ML estimates for materials that may not exist (not first-principles results).

Calculations on the InₓAl₁₋ₓN (x = 0.3125)/In₀.₁₂₅Al₀.₆₂₅Ga₀.₂₅N heterojunction, (0001) orientation, at the in-plane lattice constant of ZnO with ML-HSE06 + SOC (remark: this method failed a lab check) yield a conduction band lineup (second layer measured from the first layer) of 0.49 eV.
With ML-HSE06 + SOC, we obtain for the InₓAl₁₋ₓAs (x = 0.375)/ZnSe₁₋ₓTeₓ (x = 0.1875) heterojunction, (001) orientation, at the in-plane lattice constant of AlAs₀.₃₇₅Sb₀.₆₂₅ (remark: this method failed a lab check) a conduction band lineup (second layer measured from the first layer) of -0.06 eV.